Output of a DFT surrogate.

compound & space group & case & functional & result \\
\hline
ZrO$_{2}$ (111) & Fm$\bar{3}$m & - & ML-r2SCAN & surface formation energy 1.08 J/m2 \\
Ba$_{2}$Sr$_{2}$As$_{2}$O & I4/mmm & neutral O vacancy ($\mathrm{V_{O}}$), oxygen chemical potential at its upper limit & ML-r2SCAN & E$_{f}$ 6.56 eV \\